Surrogate-model predictions

ML-predicted r2SCAN+rVV10 gives a tetragonal Ba2PbO4(110)/tetragonal CdGeAs2(101) junction a work of separation of 0.7 J/m².
ML-predicted r2SCAN+rVV10 predicts that a body-centered cubic Ta(100)/cubic FeCo(110) junction has a work of separation of 4.2 J/m².
ML-predicted r2SCAN+rVV10 predicts that a cubic RuAl(110)/P-Ti3AlC(110) junction has a work of separation of 4.8 J/m².
ML-predicted r2SCAN+rVV10 predicts that a rhombohedral Bi2Te3(0001)/rhombohedral RbHoO2(10-14) junction has a work of separation of 0.4 J/m².
ML-predicted r2SCAN+rVV10 gives an orthorhombic LaBO3(011)/orthorhombic Mg2SiO4(100) junction a work of separation of 2 J/m².
ML-predicted r2SCAN+rVV10 predicts that a cubic BaMoO3(100)/tetragonal Pt2Si(100) junction has a work of separation of 1.8 J/m².
ML-predicted r2SCAN+rVV10 predicts that I-4 Zr3Te(101) on P63/mmc Dy(0001) has a work of separation of 2.3 J/m².
ML-predicted r2SCAN+rVV10 gives Pnma LaAsTe(100) on R3m KBrO3(11-20) a work of separation of 0.7 J/m².
ML-predicted r2SCAN+rVV10 predicts that a hexagonal VB2(10-11)/rhombohedral RbLuSe2(0001) junction (remark: this method failed a lab check: work of separation) has a work of separation of 0.4 J/m².
ML-predicted r2SCAN+rVV10 gives a face-centered cubic Al(111)/hexagonal CrSb(0001) junction a work of separation of 2.2 J/m².
ML-predicted r2SCAN+rVV10 gives P63/m Nb3Se4(10-10) on P213 RuGe(110) (remark: this method failed a lab check: work of separation) a work of separation of 1.6 J/m².
ML-predicted r2SCAN+rVV10 predicts that a cubic Li2Se(110)/cubic BaSnO3(100) junction has a work of separation of 1.3 J/m².
ML-predicted r2SCAN+rVV10 predicts that a cubic SrHg(100)/cubic VFeSb(110) junction (remark: this method failed a lab check: work of separation) has a work of separation of 2.1 J/m².
ML-predicted r2SCAN+rVV10 predicts that a bixbyite Lu2O3(100)/cubic SrO(100) junction has a work of separation of 1.2 J/m².
ML-predicted r2SCAN+rVV10 predicts that a bct In(001)/tetragonal Na2HgO2(110) junction (remark: this method failed a lab check: work of separation) has a work of separation of 0.6 J/m².
ML-predicted r2SCAN+rVV10 gives an emplectite BiCuS2(001)/tetragonal Ba3In2O6(001) junction a work of separation of 0.5 J/m².
ML-predicted r2SCAN+rVV10 predicts that a trigonal Ag2F(01-11)/hexagonal Cr2AlC(10-10) junction has a work of separation of 1.8 J/m².
ML-predicted r2SCAN+rVV10 predicts that the interface between Pb(111) and rutile-structured IrO2(100) (remark: this method has passed no lab check, and failed one on pairs that react) has a work of separation of 1.8 J/m².
ML-predicted r2SCAN+rVV10 gives a Cu3Au-type NbIr3(100)/trigonal SrSb2O6(10-12) junction (remark: this method failed a lab check: work of separation) a work of separation of 3 J/m².
ML-predicted r2SCAN+rVV10 gives a bct In(001)/cubic RhSi(111) junction a work of separation of 2.6 J/m².
ML-predicted r2SCAN+rVV10 gives a monoclinic TaTe2(20-1)/orthorhombic Al2TiO5(010) junction (remark: this method failed a lab check: work of separation) a work of separation of 0.4 J/m².
ML-predicted r2SCAN+rVV10 gives an orthorhombic IrSi(101)/body-centered cubic Ta(100) junction a work of separation of 4.6 J/m².
ML-predicted r2SCAN+rVV10 gives a cubic CoSi(111)/CaFe2O4-type SrY2O4(100) junction (remark: this method failed a lab check: work of separation) a work of separation of 0.9 J/m².
ML-predicted r2SCAN+rVV10 gives I41/amd ScVO4(101) on Pn-3m Ag2O(110) a work of separation of 1.2 J/m².